Surrogate-model predictions for possibly hypothetical materials (not calculations):

We ran ML-r²SCAN+U+rVV10 and HSE06 on MnCsI3 (P63/mmc) and found that its electronic permittivity is 3.76.
We ran ML-r²SCAN with HSE06 band edges on a substitutional Er impurity at the Sr site (Er_Sr) in SrZrP2O8 (P-1) (in the growth regime where the defect forms most readily) (remark: further charges may be stable) and found that its formation energy with Fermi level in mid gap is 0.63 eV.